Cd14GeS16 [#1] was studied in ML-r²SCAN+rVV10, where its predicted band-gap energy equals 1.45 eV.

ordered Y2Ge0.5Si0.5Se3 [#8] was studied in ML-r²SCAN+rVV10, where its predicted band-gap energy equals 0.50 eV.